Surrogate-model predictions

O on Ge's site next to interstitial K in α-quartz GeO2 (space group P3121) was studied in estimated HSE06, where its pair binding energy (O_Ge(-1) + K_i(+1) → O_Ge–K_i(0)) equals 2.56 eV.
Within surrogate HSE06, one Re atom in place of a host Ga atom next to the Al_Ga substitutional defect in zinc-blende GaAs is found to have a defect-pair binding energy for Al_Ga(0) + Re_Ga(0) → Al_Ga–Re_Ga(0) of 0.05 eV.
Calcium in place of one zirconium atom paired with potassium in place of one hafnium atom in Hf0.5Zr0.5O2 in hafnia's polar orthorhombic form, with Hf and Zr in alternate (001) planes was studied in ML-predicted HSE06, where its binding energy with the Fermi level at mid-gap equals -0.7 eV.
A nearest-neighbor pair of a Sn_Si substitution and sulfur at a carbon site in 4H-SiC (space group P63mc) was studied in ML-estimated HSE06, where its charge-neutral pair binding energy equals 0.12 eV.
The Na_Hf substitutional defect immediately neighbouring substitutional Sr on the Hf site in monoclinic HfO2 (space group P21/c) was studied in estimated HSE06, where its neutral-state association energy equals 1.51 eV.
Within surrogate HSE06, a complex of a N_O substitution and Sc substituting for Si in alpha-quartz SiO2 (space group P3221) is found to have a binding energy when E_F lies at the conduction band's bottom of -1.61 eV.
Within ML-estimated HSE06, one I atom in place of a host O atom paired with Lu on the Al sublattice at nearest-neighbour distance in corundum (Al2O3) is found to have a neutral binding energy of 0.65 eV.
Within ML-estimated HSE06, Mo on Ga's site next to S on O's site in β-Ga2O3 is found to have a binding energy at E_F = mid-gap of -0.03 eV.
Within ML-predicted HSE06, Ta on Al's site next to interstitial H in wurtzite AlN is found to have a binding energy of the +1 complex of 2.18 eV.